## Al2Mg3Se6 (R3)
ML-r2SCAN meta-GGA results
optical dielectric constant: 4.60

## ML SnS2/Sb(0001) interface
ML-r²SCAN+rVV10 results
work per unit area to rigidly separate the interface: 0.28 J m⁻²

## CuKSe3Zr (P21/m), (110) surface
ML-r2SCAN meta-GGA results
E_vac − E_VBM: 3.19 eV

## InSb(100)/BAs(110)
ML-r²SCAN+rVV10 with HSE06 band edges results
VBO (film − the substrate): 0.19 eV

## MgZnS2 (P-4m2), Cl on S's site
an ML model of the study of a defect (r²SCAN+rVV10, against HSE06's band edges) results
remark: further charges may be stable
defect formation energy at mid-gap under the most favorable growth conditions: 0.17 eV

## Ca26CuF54 (Immm)
ML-HSE06 hybrid DFT results
optical dielectric constant: 2.12

## BeBiCoS2 (Pca21)
ML-r²SCAN+rVV10 results
shear modulus: 51 GPa

## Ag2CdSiTe4 (I-42m), lithium-on-cadmium substitution
ML-HSE06 hybrid DFT results
remark: further charges may be stable
acceptor level (0/−) above E_v: 0.05 eV

## calcium hafnium oxide (CaHfO3) (I4/mcm), (001) surface
ML-r2SCAN meta-GGA results
surface energy σ: 1.34 J m⁻²

## AlGaSb2(001) with a LaPd3 overlayer
ML-r2SCAN meta-GGA results
interface energy: -0.17 J m⁻²

## NaTaO3/SrHfO3 heterojunction on SrTiO3(001)
an ML model of a dielectric-dependent hybrid+SOC results
remark: this method failed a lab check
CBO (second layer − the first layer): 1.88 eV

## Si(110) with a Nb4N5 overlayer, with Zr segregation
ML-r2SCAN meta-GGA results
interface energy: 0.70 J m⁻²